These calculated values have been blurred a little, so none is exact

Within approximate hybrid DFT (HSE06), the (Li_i + N_O) complex in monoclinic HfO2 is found to have an ε(0/2+) − Ev of 1.49 eV.